At the ML-r²SCAN level, CrLa₄OSe₆ [Pmn2₁] shows a mh of 4.4 m0.
According to ML-r2SCAN+U, BaCr₂Mo₂O₁₁ [P-1] has a mh of 8.0 m0.
At the ML-r2SCAN+rVV10 level, BrI₂N₆Tl₉ [P6₃22] shows a mh of 0.88 m0.
According to ML-r2SCAN+U, C₆H₁₂N₅NaO₅ [P-1] has a mh of 11.2 m0.
According to ML-r2SCAN+rVV10, Br₈Cd₃Li₂ [C2/m] has a mh of 2.18 m0.
According to ML-r²SCAN, BaCaTi2O6 [P-4c2] has a mh of 1.93 m0.
According to ML-r2SCAN+rVV10, Sr3La6Al5As3S15 [Cm] has a mh of 1.19 m0.
At the ML-r²SCAN level, BaSe₄V [Pc] shows a mh of 2.36 m0.
According to ML-r²SCAN, BiILa₂O₈ [P2₁] has a mh of 3.8 m0.
According to ML-r²SCAN, Cd₂ClCs₃O₃ [C2/m] has a mh of 5.4 m0.
At the ML-r2SCAN+rVV10 level, Ge₂N₂O [Cmc2₁] shows a mh of 2.64 m0.
According to ML-r2SCAN+U, CsMgMnF6 [Imma] has a mh of 8.6 m0.
At the ML-r²SCAN level, SmAsO4 [P21/c] shows a mh of 4.8 m0.
According to ML-r2SCAN+rVV10, Zn2Ge2As3P [Pn-3] has a mh of 0.312 m0.
At the ML-r2SCAN+rVV10 level, H₁₁Pb₂Tc₉Te₈ [Cc] shows a mh of 2.61 m0.
According to ML-r2SCAN+rVV10, averaged at 300 K, S₄Sn₂Sr [Pnma] has a direction-averaged hole mass of 1.49 m0.
According to ML-r²SCAN, Tl2Pd2O7 [P63/mmc] has a mh of 2.85 m0.
According to ML-r2SCAN+rVV10, Ba₃P₂Se₈ [R-3m] has a mh of 0.67 m0.
According to ML-r²SCAN, As₂LaO₇Rb₃Sr [C2] has a mh of 2.60 m0.
According to ML-r2SCAN+rVV10, C7H11Cl4Br2Sb [C2/c] has a mh of 4.8 m0.
According to ML-r2SCAN+U, F₆NiTe [R-3] has a mh of 2.73 m0.
At the ML-r2SCAN+U level, LaMg(MoO4)(OH)3 [Pnma] shows a mh of 5.9 m0.
According to ML-r²SCAN, Be₂Cs₂K₄S₅ [C2/m] has a mh of 5.3 m0.
At the ML-HSE06+SOC level, CaLiP [P6₃/mmc] shows a mh of 0.35 m0.